Estimates, from a fitted model

Columns: ML-estimated Debye temperature [K]; ML-estimated bulk modulus B [GPa]; ML-estimated highest phonon frequency [wavenumbers]; ML-estimated thermal conductivity [W/(m K)]
Cu₂SrAs₂O₈ is 340 57 938 2.6
Mg₀.₅Li₀.₅TiO₃ (R3̄, No. 148) is 630 129 772 4.3
Ni₂Rb₃S₄ is 190 21.7 431 1.4
AgTe₂ (Pa3̄, No. 205) is 160 48.4 161 7.5
Zr₂Ni₀.₅Co₀.₅ is 230 105 217 6.9
VAs₀.₀₃Si₀.₉₇CoRu is 390 236 335 6.5
Na₀.₄₇Bi₀.₄₇Ba₀.₀₆Ti₀.₉₉V₀.₀₁O₃ is 440 110 820 1.7
Y3Cr is 250 51 186 2.5
Ga2TeK2SO9 is 330 42.9 1107 1.1
PrFe2Pb (Fm-3m) is 230 72 224 5.7
MnW is 370 243 235 22
Ni0.32W0.68 is 370 304 316 24
CuW₃ (Pm3̄n, No. 223) is 340 285 271 26
LiGaH12C4 (P21/c) is 300 9.2 2976 2.1
Os₂Cu₂O₇ is 400 182 710 6.2
LiPt₂S₂ is 230 95 469 6.1